Approximate values: calculated results with some random noise added.

Next is the ZrSeS/SnS₂ vdW heterojunction, where approximate r²SCAN+rVV10 with HSE06 band edges puts the E_c(top layer) - E_c(bottom layer) at -0.02 eV.
The short answer is that the approximate HSE06 metastable acceptor level (0/-) above E_v for the Y_Zr–Y_Zr center in monoclinic ZrO₂ (No. 14) is about 1.9 eV.
Checked the approximate HSE06 with spin–orbit coupling E_c(second layer) - E_c(first layer) for Mg₀.₈₇₅Hg₀.₁₂₅S/Cd₀.₅₆₂₅Zn₀.₄₃₇₅S, (110) orientation, at the in-plane lattice constant of GaAs and got -0.16 eV.
For the E_bind for neutral defects (> 0 is attractive) of the F_O–C_O center in ferroelectric orthorhombic HfO₂, approximate HSE06 yields about 3.07 eV.
The table lists the approximate HSE06 energy barrier for three-dimensional migration for Se-vacancy-assisted migration of Se-site Cl in ZnSe (+1 charge state) as about 2.22 eV.
The approximate HSE06 number for the E_v(AlAs) - E_v(GaAs) of the AlAs/GaAs(001) heterojunction is -0.5 eV.
What does approximate HSE06 give for the acceptor level (0/-) below E_c of the point defect C_S in 2H-WS₂ (No. 194)? 0.91 eV.
